Surrogate-model predictions for materials that may not exist (not calculations).

Compound & Symmetry & Case & Functional & Remark & Result \\
\hline
hexagonal ZnGe2Ca3 & P6/mmm, No. 191 & (20-21) face & ML-r²SCAN & - & workfunction 3.10 eV \\
N & C2/m & (001) surface & ML-r2SCAN+rVV10 & - & specific surface energy 0.04 J m⁻² \\
orthorhombic CaSiAsP & I212121, No. 24 & (101) face & an ML model of the study of adsorption in HSE06 (starting from r2SCAN's structures) & - & E_ads of CO (HSE06) -0.57 eV \\
tetragonal KS2 & I-42d, No. 122 & (110) face, from the bulk band edges & ML-HSE & - & E_vac − E_VBM 5.27 eV \\
PtSnSe & Pca21 & Ir on Se's site & ML-r2SCAN with HSE06 band edges & further charges may be stable & (0/-) CTL above the VBM 0.29 eV \\
triclinic RbPtHBr6 & P1, No. 1 & - & ML-r2SCAN+rVV10 & - & me* 1.38 mₑ \\
cubic Ba2BiSbO6 & Fm-3m, No. 225 & - & ML-r²SCAN & - & static dielectric constant κ 35.7 \\
tetragonal Rb2PtCl4 & P4/mmm, No. 123 & Rb vacancy (Vac_Rb) diffusion, ion charge: 1, path: the easiest & ML-HSE06 on a learned potential's paths & - & migration barrier Em 0.52 eV \\
orthorhombic SrBi2Ta2O9 (100) with a cubic CdTe (100) overlayer & - & - & ML-r2SCAN+rVV10 with HSE06 band edges & - & valence band offset (film relative to the substrate) 2.64 eV \\
rhombohedral La3RhO6 & R-3, No. 148 & (14-50) face & ML-r²SCAN & - & specific surface energy 1.07 J m⁻² \\
HfSiS/1L-GeS junction & - & - & ML-r2SCAN+rVV10 & - & work of adhesion W_adh for rigid separation 0.32 J m⁻² \\
triclinic Ag16Ga15CrSe24N8 & P1, No. 1 & - & ML-r²SCAN & - & formation energy from the elements -0.35 eV atom⁻¹ \\